The following values are all machine-learning estimates of the named functional's results, rather than calculations or measurements. Some random noise has been added.

Evaluating the interfacial segregation energy for interstitial O in the interfacial region of Lu/Si(110) (remark: an idealized interface) with surrogate r2SCAN gives about -2.1 eV.
Surrogate HSE06 | the 1NN complex of one Sn atom in place of a host Si atom with Ca on the Si sublattice in Si | binding energy (energy released when two neutral defects form a neutral pair) | 0.3 eV
Turning to Ni on the Ga sublattice and Pd at an interstitial site in adjacent positions in the zinc-blende GaP lattice, the surrogate HSE06 defect-pair binding energy (all species neutral, positive for attraction) amounts to 0.9 eV.
System: the F interstitial at the interface that Si(110) forms with La (remark: an idealized interface); functional: surrogate r2SCAN; segregation energy: -3.4 eV.
Method: surrogate HSE06; property: binding energy (drop in energy from two distant neutral defects to one neutral pair); structure: a substitutional Ag atom adjacent to an interstitial Nb atom in Si; value: 2.0 eV.
